crystal, space group, case, theory, remark, result
TiNb, #38, -, ML-DFT (r2SCAN), without LO-TO splitting, highest optical phonon frequency at Γ 241 cm⁻¹
"amorphous SiO2/HfO2 with a mixed-oxide dipole layer (75% Ge, 25% W)", -, -, ML-DFT (r2SCAN), a learned potential made the glass; this method failed a lab check; the HfO2 is largely crystalline, change in threshold voltage -0.161 V
CaGeVO5, #15, -, ML-r²SCAN+U+rVV10 and PBEsol+U, -, clamped-ion dielectric permittivity ε(∞) 5.46
Sr2Li2Sc8Ni3Sn2, #71, -, ML-DFT (r2SCAN), -, shear modulus 26.8 GPa
La3Pd4Te4, #71, -, ML-DFT (r2SCAN), -, electrical resistivity at 300 K 135 μΩ cm
Zr6Pd16Ga7, #63, -, ML-DFT-LDA, -, estimated bandgap 0.00 eV
amorphous Si57B30Ge13 oxynitride with 39% N, -, -, ML-r²SCAN+rVV10, a learned potential made the glass, mass density ρm 2.64 g/cc
C15H16N2O3Co, #173, -, ML-r²SCAN+rVV10, -, CBM effective mass 13.1 m_e
Ca3Y9Ti8PtAu3, #123, -, ML-DFT (r2SCAN), -, formation energy -0.28 eV atom⁻¹
Be2B2O5, Pna21, -, ML-DFT (r2SCAN), -, CBM effective mass 0.71 m_e
Sr2BiLaO6, P21/c, "La on Bi's site, in the growth that favours it most", ML-r²SCAN with HSE06 band edges, further charges may be stable, formation energy with the Fermi level at midgap 1.98 eV
Hf3Zn (221) surface, #221, -, ML-RPBE, -, ΔE_CO* (RPBE) -2.93 eV